1. monoclinic Sb3Ru (C2/m): ML-r²SCAN elastic tensor component C13 55 GPa
2. tetragonal BaY2ZnS5 (I4/mcm): ML-r2SCAN+rVV10 elastic tensor component C13 43 GPa
3. tetragonal BeP2O6 (I-42d): ML-r²SCAN elastic tensor component C13 25 GPa
4. triclinic HAg(SO4)2 (P-1): ML-r²SCAN elastic tensor component C13 18 GPa
5. Bi2PdAlO6 (P21/c): ML-r²SCAN elastic tensor component C13 109 GPa
6. tetragonal Ba4Cu4Sn3Te2Au2 (P4/nmm): ML-r2SCAN+rVV10 elastic tensor component C13 34 GPa
7. monoclinic C4H10Br4O2W (Cc): ML-r2SCAN+rVV10 elastic tensor component C13 8 GPa
8. tetragonal Cu2TlGaSb4 (I-42m): ML-r2SCAN+rVV10 elastic tensor component C13 46 GPa